All values below are estimates from a machine-learned model of what the named method would give, not calculations or measurements. Some random noise has been added.

What does ML-HSE06 hybrid DFT give for the pair binding energy (neutral pair from neutral constituents, positive = bound) of a complex of a Fe-for-Si substitution and interstitial Ta in zinc-blende Si0.5Ge0.5 (F-43m, long-range-ordered alloy)? 2.21 eV.
The ML-r2SCAN meta-GGA prediction for the relaxed work of adhesion of the Zn (0001)/CrB-structured NbB (111) junction incorporating boron at 12.1 atoms per nm² (remark: not checked against measurements) is about 1.8 J/m2.
In the case of chromium substituting for zinc adjacent to nickel substituting for zinc (Cr<sub>Zn</sub>–Ni<sub>Zn</sub>) in ZnTe, the binding energy (energy cost of separating the pair) for neutral defects from ML-HSE06 hybrid DFT is 0.7 eV.
For the Br-Co pair (Br_{Ge}–Co_{i}) in zinc-blende SiGe (modeled as an ordered alloy), the ML-HSE06 hybrid DFT binding energy (positive if they attract) (between neutral defects) is 2.6 eV.
Going by ML-HSE06 hybrid DFT, the binding energy (positive if they attract) (between neutral defects) for vanadium on a lattice site neighboring Fe on a lattice site in diamond cubic elemental silicon should be 2.91 eV.
If you need the binding energy (positive if they attract) (between neutral defects) for a pair made of lithium substituting for hafnium and a titanium interstitial defect in o-HfO<sub>2</sub> (Pca2<sub>1</sub>), ML-HSE06 hybrid DFT gives about 9.5 eV.
Using ML-r2SCAN meta-GGA, we find that the interface segregation energy (lowest-energy interface site minus semiconductor bulk site) for one magnesium atom in place of a host Si atom at the buried interface of Hf<sub>4</sub>CuSi<sub>4</sub>-covered SiGe (110) (remark: an idealized interface) is about -2.8 eV.
The value we adopt for the ML-HSE06 hybrid DFT association energy for neutral defects (energy released on pairing) of a Cd vacancy next to the H interstitial in cadmium telluride (CdTe) is 2.3 eV.
ML-r²SCAN+rVV10 puts the interfacial work of separation (both surfaces relaxed, impurity retained by the one that binds it more strongly) for Bi (0001) on monoclinic tungsten trioxide-structured WO<sub>3</sub> (001) with 7.4 atoms of fluorine per square nanometre between them (remark: this method failed a lab check: a work of adhesion's change between two substrates) at 0.45 J/m2.
For a system consisting of a Br-on-O substitution next to an As-on-O substitution in wurtzite beryllia (P6$_{3}$mc), the ML-HSE06 hybrid DFT association energy (neutral pair from neutral constituents, positive means attraction) is 4.74 eV.
In the ML-HSE06 hybrid DFT description of a Zr–H defect pair (Zr_Ge–H_i) in α-germanium, the binding energy Eb for neutral defects (isolated defects minus complex) is 1.47 eV.
When the Sc_i-Cr_B complex in h-boron nitride (P63/mmc, No. 194) is treated with ML-HSE06 hybrid DFT, the binding energy Eb (neutral defects, positive if bound) is 3.02 eV.
